{"compound": "amorphous SiO2/HfO2 with an oxide layer of 50% Nd and 50% Zr", "method": "ML-DFT (r2SCAN)", "remark": "a learned potential made the glass; this method failed a lab check; the HfO2 is largely crystalline", "Vth change [V]": -0.35}
{"compound": "amorphous SiO2/HfO2 gate stack with 75% Sn–25% Ga oxide dipole layer", "method": "ML-DFT (r2SCAN)", "remark": "a learned potential made the glass; this method failed a lab check; the HfO2 is largely crystalline", "Vth change [V]": 0.02}
{"compound": "amorphous SiO2/HfO2 with an oxide layer of 50% La and 50% Zr, at 10.9×10¹⁴ cations/cm²", "method": "ML-DFT (r2SCAN)", "remark": "a learned potential made the glass; this method failed a lab check; the HfO2 is largely crystalline", "Vth change [V]": -0.40}
{"compound": "amorphous SiO2/HfO2 gate stack with 50% Gd–50% Nb oxide dipole layer", "method": "ML-DFT (r2SCAN)", "remark": "a learned potential made the glass; this method failed a lab check; the HfO2 is largely crystalline", "Vth change [V]": -0.21}
{"compound": "ZrO_x-inserted amorphous SiO2/HfO2", "method": "ML-DFT (r2SCAN)", "remark": "a learned potential made the glass; this method failed a lab check; the HfO2 is largely crystalline", "Vth change [V]": -0.09}
{"compound": "a-SiO2/(Ga,Yb)O_x/a-HfO2 (interlayer with Ga:Yb = 50:50 and 3.6×10¹⁴ cations cm⁻²)", "method": "ML-DFT (r2SCAN)", "remark": "a learned potential made the glass; this method failed a lab check; the HfO2 is largely crystalline", "Vth change [V]": -0.07}
{"compound": "amorphous SiO2/HfO2 with an oxide layer of 75% V and 25% Y", "method": "ML-DFT (r2SCAN)", "remark": "a learned potential made the glass; this method failed a lab check; the HfO2 is largely crystalline", "Vth change [V]": -0.22}
{"compound": "amorphous SiO2/HfO2 gate stack with 75% Ga–25% Sr oxide dipole layer", "method": "ML-DFT (r2SCAN)", "remark": "a learned potential made the glass; this method failed a lab check; the HfO2 is largely crystalline", "Vth change [V]": -0.32}